According to ML-r2SCANh, Ag₂Zn₄W₄SiO₁₆F₆ (space group #12) (remark: without LO-TO splitting) has a highest-frequency Γ mode without LO–TO splitting of 1023 1/cm.

At the ML-r2SCAN meta-GGA level, Tl6MoO12 (space group R-3) (remark: without LO-TO splitting) shows a highest-frequency Γ mode without LO–TO splitting of 727 1/cm.

According to ML-r2SCANh, BaSrZr2SeS5 (space group P21/m) (remark: without LO-TO splitting) has a highest-frequency Γ mode without LO–TO splitting of 373 1/cm.

At the ML-r2SCANh level, Al2Te2S (space group Cc) (remark: without LO-TO splitting) shows a highest-frequency Γ mode without LO–TO splitting of 461 1/cm.

According to ML-r2SCAN meta-GGA, KInW2O8 (space group P42/mcm) (remark: without LO-TO splitting) has a highest-frequency Γ mode without LO–TO splitting of 975 1/cm.

At the ML-r2SCAN meta-GGA level, RbPbPO4 (space group C2/m) (remark: without LO-TO splitting) shows a highest-frequency Γ mode without LO–TO splitting of 1088 1/cm.

At the ML-HSE06 hybrid DFT level, SrHfSiO5 (space group C2/c) (remark: without LO-TO splitting) shows a highest-frequency Γ mode without LO–TO splitting of 991 1/cm.

According to ML-r2SCAN meta-GGA, Rb2TcClF5 (space group I4mm) (remark: without LO-TO splitting) has a highest-frequency Γ mode without LO–TO splitting of 597 1/cm.